These calculated values have been blurred a little, so none is exact

Formula	Symmetry	System	Functional	Remark	Result
α-Al2O3	R-3c	Si atom occupying an Al lattice site	approximate DFT-HSE06	some electrons of Si_Al(-2) may be the host's own; some electrons of Si_Al(-3) may be the host's own	transition level above valence band (-2/-3) 8.33 eV
HfO2	Pca21	Lu on Hf's site	approximate DFT-HSE06	-	transition level above valence band (0/-1) 0.28 eV
4H-SiC	P63mc	complex formed by a P atom occupying a Si lattice site and a P atom occupying a Si lattice site	approximate DFT-HSE06	-	binding energy (positive if they attract) (between neutral defects) -0.33 eV
Si	-	complex formed by Se at a substitutional site and a vacancy	approximate DFT-HSE06	-	transition level above valence band (0/-1) 0.81 eV
HfZrO4	Pc	Ga on Hf's site next to Sc on Hf's site, an ordered alloy	approximate DFT-HSE06	Ga_Hf–Sc_Hf(-4) can rearrange into a lower defect; some electrons of Ga_Hf–Sc_Hf(-4) may be the host's own; the host may rearrange around Ga_Hf–Sc_Hf(-4)	transition level above valence band (-2/-4) 5.47 eV
Ge	-	complex formed by a vacancy and a F interstitial	approximate DFT-HSE06	-	binding energy (positive if they attract) (v_Ge(-1) + F_i(-1) → v_Ge–F_i(-2)) 1.09 eV
β-Ga2O3	C2/m	complex formed by a Si atom occupying a Ga lattice site and a Ga monovacancy	approximate DFT-HSE06	the host may rearrange around Si_Ga–v_Ga(+1); Si_Ga–v_Ga can rearrange into a lower defect	transition level above valence band (+1/-2) 1.53 eV
α-quartz SiO2	P3221	complex formed by a S atom occupying an O lattice site and an O monovacancy	approximate DFT-HSE06	-	binding energy (positive if they attract) (S_O(0) + v_O(0) → S_O–v_O(0)) 0.48 eV
GaN	-	complex formed by an As atom occupying a N lattice site and a C atom occupying a N lattice site	approximate DFT-HSE06	-	transition level below conduction band (+3/+2) 3.12 eV